Task: estimate the ML-DFT-r2SCAN result for the TiSi3C4 (11-20) surface (P3m1).
Answer: valence band maximum below the vacuum level 5.22 eV

Q: What does ML-r²SCAN+D4 give for the ThHf2Se6 (10-12) surface (P-31m)?
A: The valence band maximum below the vacuum level is 5.94 eV.

Q: What does ML-r²SCAN+rVV10 give for the hafnium oxide (110) surface (Pa-3)?
A: The valence band maximum below the vacuum level is 6.36 eV.

Task: estimate the ML-r²SCAN+rVV10 result for the HfNb2O7 (11-1) surface (P2/c).
Answer: valence band maximum below the vacuum level 7.56 eV